- Ho/β-Ga2O3(001) metal-semiconductor junction: ML-r2SCAN with HSE06 band edges (remark: this method failed a lab check; 4f levels left out) hole Schottky barrier 4.28 eV
- FeB4/N-terminated diamond(100) metal-semiconductor junction: ML-r2SCAN with HSE06 band edges (remark: this method failed a lab check) hole Schottky barrier 2.18 eV
- NbCr2/GaP(100) metal-semiconductor junction: ML-r2SCAN with HSE06 band edges (remark: this method failed a lab check) hole Schottky barrier 1.14 eV
- ScPd3/Si(111) metal-semiconductor junction: ML-r2SCAN with HSE06 band edges (remark: this method failed a lab check) hole Schottky barrier 0.58 eV
- Er5Si3/AlGaAs2(110) metal-semiconductor junction: ML-r2SCAN with HSE06 band edges (remark: this method failed a lab check; 4f levels left out) hole Schottky barrier 1.07 eV
- Hf5Sn3/β-Ga2O3(001) metal-semiconductor junction: ML-r2SCAN with HSE06 band edges (remark: this method failed a lab check) hole Schottky barrier 4.30 eV
- YNi3/Ga2AsP(001) metal-semiconductor junction: ML-r2SCAN with HSE06 band edges (remark: this method failed a lab check) hole Schottky barrier 1.06 eV
- YNi3 on Ge(110): ML-r2SCAN with HSE06 band edges (remark: this method failed a lab check) hole Schottky barrier 0.18 eV
- NbNi3/O-terminated diamond(110) metal-semiconductor junction: ML-r2SCAN with HSE06 band edges (remark: this method failed a lab check) hole Schottky barrier 1.93 eV
- LaCo5 on InGaAs2(001): ML-r2SCAN with HSE06 band edges (remark: this method failed a lab check) hole Schottky barrier 0.80 eV
- BeCu on AlSb(110): ML-r2SCAN with HSE06 band edges (remark: this method failed a lab check) hole Schottky barrier 0.70 eV
- WGe2/AlN(0001) metal-semiconductor junction: ML-r2SCAN with HSE06 band edges (remark: this method failed a lab check) hole Schottky barrier 2.97 eV
- Pb/CdS(10-10) metal-semiconductor junction: ML-r2SCAN with HSE06 band edges (remark: this method failed a lab check) hole Schottky barrier 1.88 eV
- WNi4 on H-terminated diamond(001): ML-r2SCAN with HSE06 band edges (remark: this method failed a lab check) hole Schottky barrier 0.42 eV
- RuGa/4H-SiC(000-1) metal-semiconductor junction: ML-r2SCAN with HSE06 band edges (remark: this method failed a lab check) hole Schottky barrier 1.44 eV
- AuIn2/InAlP2(001) metal-semiconductor junction: ML-r2SCAN with HSE06 band edges (remark: this method failed a lab check) hole Schottky barrier 0.95 eV
- CoZn13/AlN(10-10) metal-semiconductor junction: ML-r2SCAN with HSE06 band edges (remark: this method failed a lab check) hole Schottky barrier 2.87 eV
- NbRh on ZnO(000-1): ML-r2SCAN with HSE06 band edges (remark: this method failed a lab check) hole Schottky barrier 2.38 eV
- VH2/BP(001) metal-semiconductor junction: ML-r2SCAN with HSE06 band edges (remark: this method failed a lab check) hole Schottky barrier 1.00 eV
- Ti3Cu4/Ge(111) metal-semiconductor junction: ML-r2SCAN with HSE06 band edges (remark: this method failed a lab check) hole Schottky barrier 0.16 eV
- PtTe on H-terminated diamond(111): ML-r2SCAN with HSE06 band edges (remark: this method failed a lab check) hole Schottky barrier 0.50 eV
- YSn3 on ZnO(0001): ML-r2SCAN with HSE06 band edges (remark: this method failed a lab check) hole Schottky barrier 2.97 eV
- ZrW2 on ZnS(001): ML-r2SCAN with HSE06 band edges (remark: this method failed a lab check) hole Schottky barrier 2.38 eV
- PdSn4/InP(100) metal-semiconductor junction: ML-r2SCAN with HSE06 band edges (remark: this method failed a lab check) hole Schottky barrier 0.96 eV